Learned estimates of DFT results for known or invented materials (not first-principles results).

ML-r2SCAN meta-GGA predicts that InSbCl₆ (C2/m, No. 12) has a predicted bandgap energy of 2.76 eV.
ML-r2SCAN meta-GGA gives Ca₂Ru₃O₈ (C2/m, No. 12) a predicted bandgap energy of 0.38 eV.